Surrogate-model predictions

The Ga-Fe pair (Ga_Si–Fe_i) in α-quartz SiO2 was studied in surrogate HSE06, where its association energy for Ga_Si (q = -1) + Fe_i (q = 0) -> (Ga_Si-Fe_i) (q = -1) (isolated defects minus complex) equals 0.29 eV. Sc on Ti's site next to a vacancy of Ti in rutile TiO2 [P42/mnm] was studied in ML-HSE06 (remark: shallow levels aren't counted), where its (−1/−5) defect level above the top of the valence band equals 1.16 eV. Within estimated r2SCAN, Ti migration by the interstitial mechanism in SiC [P63mc] (4H, charge +1) is found to have a migration barrier of 2.93 eV. Within ML-predicted HSE06, Br on O's site next to Ti on Hf's site in monoclinic HfO2 [P21/c] (remark: shallow levels aren't counted) is found to have a (+1/0) defect level above the top of the valence band of 3.44 eV. The C-Zn pair (C_N–Zn_Al) in wurtzite AlN was studied in ML-estimated HSE06, where its association energy for C_N (q = -1) + Zn_Al (q = -1) -> (C_N-Zn_Al) (q = -2) (isolated defects minus complex) equals -0.71 eV. The Ag-N pair (Ag_Si–N_Si) in Si-I was studied in estimated HSE06, where its association energy for Ag_Si (q = -1) + N_Si (q = 0) -> (Ag_Si-N_Si) (q = -1) (isolated defects minus complex) equals 2 eV. The F-I pair (F_N–I_N) in hexagonal GaN was studied in estimated HSE06 (remark: shallow levels aren't counted), where its (+4/+2) defect level above the top of the valence band equals 1.54 eV. The Be-Mn pair (Be_Si–Mn_i) in zircon-type ZrSiO4 was studied in estimated HSE06, where its association energy for Be_Si (q = -2) + Mn_i (q = +1) -> (Be_Si-Mn_i) (q = -1) (isolated defects minus complex) equals 1.71 eV. The Fe-Te pair (Fe_Zr–Te_O) in baddeleyite (ZrO2) was studied in ML-predicted HSE06 (remark: shallow levels aren't counted), where its (+6/+5) defect level above the top of the valence band equals 0.47 eV. Within ML-r2SCAN, migration of the Pt interstitial in Al2O3 (aluminum oxide) [C2/m] (θ-phase, +1 charge state) is found to have a migration barrier of 0.64 eV. The Ga-Li pair (Ga_i–Li_i) in β-Ga2O3 was studied in surrogate HSE06 (remark: shallow levels aren't counted), where its (+2/0) defect level below the bottom of the conduction band equals 0.05 eV. Within surrogate HSE06, the Al-Mo pair (Al_B–Mo_B) in c-BN is found to have an association energy for Al_B (q = 0) + Mo_B (q = 0) -> (Al_B-Mo_B) (q = 0) (isolated defects minus complex) of 0.26 eV.